At the ML-r2SCAN level, Ca16Sc2Si7Ir13 in P-3 shows a solar-weighted absorptance of an optically thick sample of 50.4 %.

At the ML-r²SCAN+rVV10 level, Cu3Au(111) on VN(110) (rock salt structure) (remark: this method failed a lab check) shows a wetting angle of 52 deg.

According to ML-r²SCAN+rVV10, NaAs15 in Pbcm has an average volume per atom of 25.3 Å³/atom.

According to ML-r²SCAN+rVV10, Si4P8H17NO3 in P-1 has a density of states effective mass for electrons of 2.8 m0.